Estimates for ideal, clean interfaces

When Pt(111) [Fm-3m] on Ge(100) [Fd-3m] is calculated with surrogate r2SCAN+rVV10 (remark: this method failed a lab check: work of separation), the interfacial work of separation is 3.2 J m-2.